Predictions of a model fitted to DFT for possibly hypothetical materials (not calculations).

ML-r2SCAN run on Mg-Pd-Ag-Au compound Mg4PdAg2Au [R-3m] finished: visible transmittance T_vis at a film thickness of 10 nm = 28 %
ML-r2SCAN run on Zr-Ni-Rh-Cu compound ZrNiRhCu [I-4m2] finished: visible transmittance T_vis at a film thickness of 10 nm = 18 %
ML-r2SCAN run on Er8Te10As9S4O3 [R3m] finished: visible transmittance T_vis at a film thickness of 10 nm = 34 %
ML-r2SCAN run on strontium molybdenum oxide (SrMo2O5) [R-3m] finished: visible transmittance T_vis at a film thickness of 10 nm = 85 %
ML-r2SCAN run on nickel chromium selenide (Ni2Cr9Se6) [P-62m] finished: visible transmittance T_vis at a film thickness of 10 nm = 39 %
ML-r²SCAN+rVV10 run on rubidium nickel aluminum silicide (Rb2NiAl4Si2) [I4/mmm] finished: visible transmittance T_vis at a film thickness of 10 nm = 27 %
ML-r2SCAN run on Ta-Hf-Mn compound Ta2HfMn [P4/mmm] finished: visible transmittance T_vis at a film thickness of 10 nm = 16 %
ML-r2SCAN run on strontium gold gallium germanide (Sr2Au4Ga3Ge) [P-4m2] finished: visible transmittance T_vis at a film thickness of 10 nm = 28 %
ML-r2SCAN run on Ta5B2P [I4/mcm] finished: visible transmittance T_vis at a film thickness of 10 nm = 23 %
ML-r2SCAN run on manganese cobalt germanide (Mn4CoGe) [Cmmm] finished: visible transmittance T_vis at a film thickness of 10 nm = 22 %
ML-r2SCAN run on Pr-Co-Ag compound Pr2Co2Ag [Immm] finished: visible transmittance T_vis at a film thickness of 10 nm = 21 %
ML-r2SCAN run on Cu-Li compound Cu4Li3 [C2/m] finished: visible transmittance T_vis at a film thickness of 10 nm = 48 %
ML-r2SCAN run on MgTa3BeGe3 [P63/mcm] finished: visible transmittance T_vis at a film thickness of 10 nm = 22 %
ML-r2SCAN run on Y-Ti-Be compound Y6Ti5Be [Cmmm] finished: visible transmittance T_vis at a film thickness of 10 nm = 28 %
ML-r2SCAN run on Sr-Sc-Mg compound SrScMg4 [F-43m] finished: visible transmittance T_vis at a film thickness of 10 nm = 40 %
ML-r2SCAN run on La-Rh-Al compound La2RhAl3 [Cm] finished: visible transmittance T_vis at a film thickness of 10 nm = 23 %
ML-r2SCAN run on Mg-V-Ru compound MgV2Ru3 [P4/mmm] finished: visible transmittance T_vis at a film thickness of 10 nm = 8.3 %
ML-r2SCAN run on Ba-Cu-Al compound BaCu11Al [C2/m] finished: visible transmittance T_vis at a film thickness of 10 nm = 33 %
ML-r2SCAN run on PtAg6Au5 [Immm] finished: visible transmittance T_vis at a film thickness of 10 nm = 41 %
ML-r2SCAN run on Ca4Ni2Zn5 [I222] finished: visible transmittance T_vis at a film thickness of 10 nm = 35 %
ML-r2SCAN run on Mg-Al-In-Sn compound Mg18AlIn3Sn2 [P4/mmm] finished: visible transmittance T_vis at a film thickness of 10 nm = 16 %
ML-r2SCAN run on MgNi4Al3 [R-3m] finished: visible transmittance T_vis at a film thickness of 10 nm = 41 %
ML-r2SCAN run on osmium aluminum silicide (Os3AlSi2) [C222] finished: visible transmittance T_vis at a film thickness of 10 nm = 45 %
ML-r2SCAN run on ZrMn21B9O [P4/mmm] finished: visible transmittance T_vis at a film thickness of 10 nm = 20 %
ML-r2SCAN run on Ba4V2ZnNiSe10 [P4/nmm] finished: visible transmittance T_vis at a film thickness of 10 nm = 64 %
ML-r2SCAN run on Ti3Ni2Al3 [P-62m] finished: visible transmittance T_vis at a film thickness of 10 nm = 20 %
ML-r2SCAN run on barium molybdenum silicide (Ba2Mo3Si) [Pmm2] finished: visible transmittance T_vis at a film thickness of 10 nm = 23 %
ML-r2SCAN run on Ti-Cu-Pt-Au compound TiCu6Pt6Au4 [P-6] finished: visible transmittance T_vis at a film thickness of 10 nm = 19 %
ML-r²SCAN+rVV10 run on Ti-Mn-Sn compound Ti7Mn7Sn25 [Cmce] finished: visible transmittance T_vis at a film thickness of 10 nm = 17 %
ML-r2SCAN run on iridium chromium selenide (Ir2CrSe4) [Imma] finished: visible transmittance T_vis at a film thickness of 10 nm = 33 %
ML-r2SCAN run on Sr2MgCu4Zn3 [P-4m2] finished: visible transmittance T_vis at a film thickness of 10 nm = 39 %
ML-r2SCAN run on Pd3PtB [P4/mmm] finished: visible transmittance T_vis at a film thickness of 10 nm = 27 %